Within ML-r²SCAN+rVV10, cubic Ga$_{16}$Pd$_{7}$Hf$_{6}$(110) surface (#225) is found to have a surface energy σ of 1.5 J/m².
Within ML-r²SCAN+rVV10, trigonal Sn$_{2}$Se$_{3}$(10-11) surface (#162) is found to have a surface energy σ of 0.3 J/m².
cubic WLiAs(110) surface (#216) was studied in ML-r²SCAN+rVV10, where its surface energy σ equals 0.9 J/m².
triclinic Ca$_{4}$GeN$_{4}$(001) surface (#2) was studied in ML-r2SCAN, where its surface energy σ equals 1.1 J/m².
The (131) surface of LaCu4Si2 (Cmmm) was studied in ML-r2SCAN, where its surface energy σ equals 1.3 J/m².
trigonal Tl$_{2}$Sb$_{3}$AsO$_{12}$(0001) surface (#149) was studied in ML-r²SCAN+rVV10, where its surface energy σ equals 0.6 J/m².
monoclinic Na$_{2}$CsP$_{11}$(100) surface (#4) was studied in ML-r2SCAN, where its surface energy σ equals 0.2 J/m².
monoclinic Cu$_{2}$ZnPr$_{2}$SO$_{4}$(101) surface (#4) was studied in ML-r2SCAN, where its surface energy σ equals 0.8 J/m².